Estimated by a model fitted to DFT

{"formula": "c-diindium trioxide", "case": "defect pair of sodium at an interstitial site and beryllium incorporated on the indium sublattice", "xc": "ML-HSE06", "remark": "shallow levels aren't counted", "donor ionization energy (+1/0) [eV]": 1.83}